| crystal | symmetry | method | result |
|---|---|---|---|
| CsBaZnGa$_2$CuF$_{12}$ | P4/nmm | ML-r²SCAN | hole mass 19 m_e |
| Ta$_2$BrF$_{15}$ | P2$_1$ | ML-r²SCAN+rVV10 | hole mass 35 m_e |
| Rb$_6$Si$_{10}$O$_{23}$ | Amm2 | ML-r²SCAN | hole mass 12 m_e |
| Tl$_3$PS$_3$ | R3m | ML-HSE06 with spin-orbit coupling where it matters, averaged at 300 K, over all directions | mean hole mass in HSE06 0.7 mₑ |